Estimated by a model fitted to DFT

| formula | space group | case | theory | remark | result |
|---|---|---|---|---|---|
| α-Al2O3 | - | As_O-W_Al complex | surrogate HSE06 | shallow levels aren't counted | E(-1/-2) − E_VBM 6.99 eV |
| polar orthorhombic HfO2 | - | Ag_Hf-Si_Hf complex | ML-HSE06 | - | binding energy for all-neutral constituents 1.14 eV |
| HfZrO4 | Pc | complex of a Ge_Zr substitution and sodium at a zirconium site, an ordered alloy | ML-estimated HSE06 | - | energy lowering upon pairing, Ge_Zr(0) + Na_Zr(0) → Ge_Zr–Na_Zr(0) 0.89 eV |
| TaC | - | In on Ta moving with a neighbouring V_Ta, rock-salt | estimated r2SCAN | - | migration barrier 5.15 eV |